LaZn₅(11-21)/SiO₂(110) (I-42d) / ML-r2SCAN+rVV10 (remark: this method failed a lab check) / separation work: 2.01 J/m²
Pm-3m LaMg(100) on Fm-3m BaSe(100) / ML-r2SCAN+rVV10 (remark: this method failed a lab check) / separation work: 0.74 J/m²
Ba₂LaMoO₆ (space group Pnnm), molybdenum–oxygen anti-site defect pair, charge: 0 / ML-r2SCAN+U / energy required to interchange two atoms on nearby lattice sites: 8.13 eV
Ag(001) in contact with CaMoO₄(112) / ML-r2SCAN+rVV10 with HSE06 band edges / electron Schottky barrier: 0.63 eV
BeSb/a-HfO₂ interface / ML-DFT (r2SCAN) (remark: a learned potential made the glass) / unrelaxed work of adhesion: 1.96 J/m²
C₆H₄Bi₂O₁₀Zn (space group R3m) / ML-r2SCAN+rVV10 / electron effective mass: 2.19 m_0
Sr₃As₄ (space group Fdd2), O-for-As substitution (O_As) / ML-r2SCAN+rVV10 with HSE06 band edges (remark: further charges may be stable) / (0/−) charge transition level above the VBM: 0.59 eV
melt-quenched amorphous Ga₃₂Sb₅Se₆₃ / ML-r2SCAN+rVV10 (remark: a learned potential made the glass) / mass density: 4.77 g/cm3